These calculated values have been blurred a little, so none is exact.

The approximate r2SCAN+rVV10 with HSE06 band edges number for the electron barrier of the interface between Cu(001) and Y2SiO5(−111) is about 2.66 eV.
Based on approximate HSE06 + SOC, the segregation energy from the bulk for the As-on-Ge defect in atomic layer 3 (site 3, next to 3 Ge and 1 Si atoms) of the Si0.5Ge0.5/amorphous Ti0.33(Si,Ge)0.67 junction, sample 3 is estimated at about -0.5 eV.
Note on a film of Ag2SO4(011) (Fddd) on Si3Ge(110) (P-4m2) [diamond structure (100)]: valence offset (film less substrate) with approximate r2SCAN+rVV10 with HSE06 band edges is -2.48 eV.
In the approximate HSE06 hybrid DFT description of the Ti–Zr complex (Ti_{Hf}–Zr_{Hf}) in polar orthorhombic HfO2 (Pca21), the binding energy (positive if they attract) (Ti_Hf(-2) + Zr_Hf(0) → Ti_Hf–Zr_Hf(-2)) is 0.1 eV.
The approximate r2SCAN meta-GGA result for the segregation energy per defect of the Cu Σ5(210) grain boundary with substitutional Si at the tight site in a 2-fold supercell is about -0.02 eV.
The predicted segregation energy (from the interior of Al0.25Ga0.75N) for Al0.25Ga0.75N on GaN(0001) with F incorporated interstitially at the interface (2.85×10¹⁴ per cm²), using approximate HSE06 hybrid DFT, is about -0.06 eV.
With the approximate HSE06 + SOC functional, the hole barrier from the first layer into the second for an InxGa1−xAs (x = 0.5625)/InxGa1−xP (x = 0.9375) heterostructure, strained to InP (001) works out to 0.20 eV.
In this work, the free energy of segregation to grain boundaries for the Ti host with W solute at T = 650 K at the approximate r2SCAN meta-GGA level is about -0.15 eV.
Entry for H migration by the interstitial mechanism in HfZrO4 (Pc, ordered ferroelectric, charge -1): approximate r2SCAN meta-GGA migration barrier (along [0 0 1]) = about 1.42 eV.
Within the approximate r2SCAN meta-GGA approximation, the segregation energy (from the interior of Si0.5Ge0.5) for interfacial Cu_i in Si0.5Ge0.5/Si(110) (1.19×10¹⁴ per cm²) (remark: the alloy is an ordered stand-in) takes the value about -0.2 eV.
